{"formula": "AuCu3-type TmIn3(110)/monoclinic scandium disilicate (010) interface", "xc": "ML-r2SCAN+rVV10", "remark": "this method failed a lab check", "separation work [J/m2]": 1.5}
{"formula": "cubic Sr3SnO(100)/cubic aluminum antimonide (111)A interface, fit 2", "xc": "ML-r2SCAN+rVV10", "remark": "this method failed a lab check", "separation work [J/m2]": 1.6}
{"formula": "rhombohedral Ba3Nb2O8(01-12)/orthorhombic AlO2H(100) interface", "xc": "ML-r2SCAN+rVV10", "remark": "this method failed a lab check", "separation work [J/m2]": 0.8}
{"formula": "rhombohedral cadmium chloride (0001)/hexagonal magnesium(0001) interface", "xc": "ML-r2SCAN+rVV10", "remark": "this method failed a lab check", "separation work [J/m2]": 0.2}
{"formula": "orthorhombic lanthanum ferrite (001)/C-type gadolinium oxide (110) interface", "xc": "ML-r2SCAN+rVV10", "remark": "this method failed a lab check", "separation work [J/m2]": 1.6}
{"formula": "hexagonal magnesium(0001)/cubic strontium selenide (100) interface", "xc": "ML-r2SCAN+rVV10", "remark": "this method failed a lab check", "separation work [J/m2]": 0.5}
{"formula": "body-centered tetragonal indium(101)/rock-salt lithium fluoride (100) interface", "xc": "ML-r2SCAN+rVV10", "remark": "this method failed a lab check", "separation work [J/m2]": 0.3}
{"formula": "P4/mmm PdHg(101) on P-3m1 La2O3(0001), fit 2", "xc": "ML-r2SCAN+rVV10", "remark": "this method failed a lab check", "separation work [J/m2]": 0.8}
{"formula": "cubic Ta3Al2C(100)/tetragonal Rb2HgO2(001) interface", "xc": "ML-r2SCAN+rVV10", "remark": "this method failed a lab check", "separation work [J/m2]": 2.4}
{"formula": "hexagonal tungsten mononitride (10-12)/orthorhombic ScAlN2(010) [wurtzite (10-10)] interface", "xc": "ML-r2SCAN+rVV10", "remark": "this method failed a lab check", "separation work [J/m2]": 3.3}
{"formula": "tetragonal AlGaAs2(100) [zincblende (110)]/sulvanite-type copper tantalum telluride (100) interface", "xc": "ML-r2SCAN+rVV10", "remark": "this method failed a lab check", "separation work [J/m2]": 0.5}
{"formula": "orthorhombic osmium diphosphide (010)/cuprite cuprous oxide (111) interface", "xc": "ML-r2SCAN+rVV10", "remark": "this method failed a lab check", "separation work [J/m2]": 1.9}